Machine-learning estimates, not calculations

Q: What does ML-predicted r2SCAN+rVV10 give for a hexagonal MoN(10$\bar{1}$0)/cubic CoCr$_{2}$O$_{4}$(100) stack (remark: this method failed a lab check: work of separation)?
A: The work of separation is 2.79 J/m².

Task: estimate the ML-predicted r2SCAN+rVV10 result for a fcc Ag(111)/cementite-type Cr$_{3}$C(001) stack.
Answer: work of separation 3.15 J/m²

Q: What does ML-predicted r2SCAN+rVV10 give for a cubic Pd$_{3}$Sn(111)/cubic Ca(110) stack?
A: The work of separation is 2.21 J/m².

Task: estimate the ML-predicted r2SCAN+rVV10 result for Mo(110) on CaMoO4(001) (scheelite structure) (remark: this method failed a lab check: a work of adhesion's change between two substrates).
Answer: work of separation 1.75 J/m²

Q: What does ML-predicted r2SCAN+rVV10 give for Pm-3m TmTl(110) on Pbcn Mo2C(010)?
A: The work of separation is 3.37 J/m².

Q: What does ML-predicted r2SCAN+rVV10 give for Im-3m Li(110) on Pnma P2O5(100) (remark: this method failed a lab check: work of separation)?
A: The work of separation is 1.02 J/m².

Task: estimate the ML-predicted r2SCAN+rVV10 result for Pm-3m Sr3SnO(100) on P6222 NbGe2(10-10).
Answer: work of separation 1.84 J/m²

Q: What does ML-predicted r2SCAN+rVV10 give for Co(0001) on Mo-terminated MoB$_{2}$(0001) (rhombohedral MoB$_{2}$ structure) (remark: this method has passed no lab check, and failed one on pairs that react)?
A: The work of separation is 4.9 J/m².

Q: What does ML-predicted r2SCAN+rVV10 give for a cubic Ni$_{3}$Ge(110)/tetragonal TaO$_{2}$(100) stack?
A: The work of separation is 2.11 J/m².

Task: estimate the ML-predicted r2SCAN+rVV10 result for an orthorhombic YSi(111)/cubic CoGa(111) stack.
Answer: work of separation 3.47 J/m²

Q: What does ML-predicted r2SCAN+rVV10 give for Rh(111) on Ni$_{2}$B(112) (CuAl2 structure) (remark: this method has passed no lab check, and failed one on pairs that react)?
A: The work of separation is 4.57 J/m².

Task: estimate the ML-predicted r2SCAN+rVV10 result for a tetragonal CaMoO$_{4}$(001)/columbite CaNb$_{2}$O$_{6}$(010) stack.
Answer: work of separation 1.51 J/m²